Neural-network predictions for materials that may not exist (not first-principles results):

[ML-r²SCAN] tetragonal F4 In1 K1 [P4/mmm]: mean electron mass = 0.6 electron masses
[ML-r²SCAN with HSE06 band edges] zinc blende ZnO, interstitial hydrogen (H_i) (remark: further charges may be stable): transition level above valence band (+1/0) = 2.4 eV
[ML-HSE] monoclinic cadmium iodate [P2_1/c], vacant oxygen site (VO) (remark: further charges may be stable): transition level above valence band (+1/0) = 2.0 eV
[ML-HSE] tetragonal In4 Sc1 Te3 [I4/mcm]: predicted band gap = 0.0 eV
[ML-RPBE] RuZn3 [Pm-3m], (100) surface: adsorption energy of H by RPBE = -0.3 eV
[ML-r²SCAN] ReSi on top of 3C-SiC(110): interface energy = 2.4 J/m²
[ML-HSE] rhombohedral Br3 Li6 Se1 Ta1 Te3 [R3]: predicted band gap = 2.7 eV
[ML-r²SCAN] Pt3Pb on N-terminated diamond(110): interface energy = 5.0 J/m²